Surrogate-model predictions for materials that may not exist (not first-principles results)

Sn2GeCl3F15 in I4/mcm / ML-DFT-HSE06 / estimated band gap: 4.3 eV
BaLaZnAmO5 in Fmmm / ML-DFT-HSE06 / estimated band gap: 2.8 eV